Surrogate-model predictions

Q: What does ML-predicted r2SCAN+rVV10 give for P63/mmc Tb(0001) on Cmcm ZrSi2(010)?
A: The work of separation is 3.62 J m-2.